Read every value below as a machine-learned estimate of what the stated method would give, not as a calculation or measurement. Some random noise has been added.

Estimated r²SCAN+rVV10 puts the relaxed work of separation (impurity left on the energetically preferred surface) for Ti-terminated Ti5Si3 (0001) coated with Ta (110), with 11.2 atoms/nm² of C at the boundary (remark: this method has passed no lab check, and failed one on pairs that react) at 4.27 J/m².
Estimated DFT (r2SCAN) puts the relaxed work of separation (cost per unit area of detaching the film, with the impurity on the more favourable face) for corundum-structured Al2O3 (0001) covered first with S at 1/2 monolayer coverage and then with Ag (001) (remark: not checked against measurements) at about 0.51 J/m².
For the relaxed film-substrate work of separation for the W (110)-on-Y2SiO5 (-111) interface carrying Mg impurities at 1.1e15 cm⁻² (remark: not checked against measurements), the estimated DFT (r2SCAN) value is about 1.0 J/m².
For the work of separation after relaxation for Sb (0001) bonded to W2C (111) with 1.2e15 atoms/cm² of B in between (remark: this method has passed no lab check, and failed one on pairs that react), the estimated r²SCAN+rVV10 value is 0.6 J/m².
The interfacial work of separation for an interface holding H at a coverage of 0.45 ML between Pb (001) and Sn-terminated Zr2SnC (0001) (remark: not checked against measurements), according to estimated DFT (r2SCAN), is 0.5 J/m².
If estimated r²SCAN+rVV10 is used for the Sb (0001)-on-S-terminated Ti2SC (0001) interface carrying B at an areal density of 7.5 nm^-2 (remark: this method has passed no lab check, and failed one on pairs that react), the resulting impurity-modified work of separation is 0.46 J/m².
The predicted relaxed separation work for an interface holding S at an areal density of 8.8 nm^-2 between TiAl (101) and Ta2C (01-12) (remark: not checked against measurements), using estimated DFT (r2SCAN), is 1.97 J/m².
What does estimated DFT (r2SCAN) give for the relaxed interfacial work of separation of the Ag (001)/tungsten carbide-structured TaN (10-10) interface after the addition of H at 6.5 atoms per nm² (remark: not checked against measurements)? about 0.34 J/m².
Turning to the Pt3Sn (111)/InTaO4 (010) junction incorporating 2.7 Zr atoms per square nanometre (remark: not checked against measurements), the estimated DFT (r2SCAN) work of separation (relaxed, with the impurity staying on whichever surface gives the lower energy) amounts to about 1.4 J/m².
The estimated DFT (r2SCAN) number for the relaxed work of separation (impurity left on the energetically preferred surface) of Ni (111) deposited over a sheet density of 1.1e15 F atoms per cm² on N-terminated Ta2N (11-21) (remark: not checked against measurements) is about 0.5 J/m².
Entry for the Al3Sc (111)/ZrC (001) junction incorporating an amount of B equivalent to 2/3 ML (remark: this method has passed no lab check, and failed one on pairs that react): estimated r²SCAN+rVV10 work of separation = 2.7 J/m².
Property: interfacial work of separation; system: the interface between Cr (110) and VC (110) containing 11.0 atoms of S per square nanometre (remark: this method has passed no lab check, and failed one on pairs that react); estimated r²SCAN+rVV10 value: 1.2 J/m².
